Values estimated by a neural network for real and hypothetical materials (not first-principles results).

[ML-DFT-r2SCAN] FeTaNi4(11-20) (P3m1): work function φ = 4.7 eV
[ML-r²SCAN+rVV10] Al18.9Ge7.6Si7.2Ca4.2O62.1 glass (remark: a learned potential made the glass): modulus of elasticity in tension = 96 GPa